Values estimated by a neural network for known or invented materials

Within ML-r2SCAN+rVV10 with HSE06 band edges, W_Mo in Be15MoS16 in I-42m (remark: further charges may be stable) is found to have a transition level ε(0/1-) measured from the VBM of 1.7 eV.